Properties predicted by machine learning for known or invented materials (not calculations):

According to ML-r2SCAN, zinc platinum telluride (Zn35PtTe36) (space group Pmm2) has a shear elastic modulus of 23.0 GPa. According to ML-r2SCAN, manganese vanadium chromium arsenide (MnV2CrAs4) (space group Pmmm) has a shear elastic modulus of 65 GPa. According to ML-r2SCAN, Sc5Al6Ga2Ni8Pd2 (space group Pmm2) has a shear elastic modulus of 56 GPa. At the ML-r2SCAN level, Ti3SbTe (space group P4/nmm) shows a shear elastic modulus of 25.5 GPa. At the ML-r2SCAN+rVV10 level, manganese zirconium oxide (MnZr3O) (space group R3) shows a shear elastic modulus of 66 GPa. According to ML-r2SCAN, magnesium rhenium hydride (Mg3ReH7) (space group P6_3/mmc) has a shear elastic modulus of 47.1 GPa. According to ML-r2SCAN, WFe6B3N (space group P63mc) has a shear elastic modulus of 128 GPa. According to ML-r2SCAN, intermetallic Mn2Zn5Al (space group I4/mmm) has a shear elastic modulus of 59 GPa.